Values estimated by a neural network for materials that may not exist:

| compound | functional | remark | work of adhesion [J/m2] |
|---|---|---|---|
| NbS2Br2 homobilayer | ML-r2SCAN+rVV10 | this method failed a lab check | 0.22 |
| NbRhTe4 homobilayer | ML-r2SCAN+rVV10 | this method failed a lab check | 0.37 |
| SnZrPH3O3 homobilayer | ML-r2SCAN+rVV10 | this method failed a lab check | 0.34 |
| NaAsH2Te2 homobilayer | ML-r2SCAN+rVV10 | this method failed a lab check | 0.27 |
| PtNI homobilayer | ML-r2SCAN+rVV10 | this method failed a lab check | 0.30 |
| AlTe homobilayer | ML-r2SCAN+rVV10 | this method failed a lab check | 0.21 |
| bilayer FeGa2Se4 | ML-r2SCAN+rVV10 | this method failed a lab check | 0.26 |
| HfZrS6 homobilayer | ML-r2SCAN+rVV10 | this method failed a lab check | 0.32 |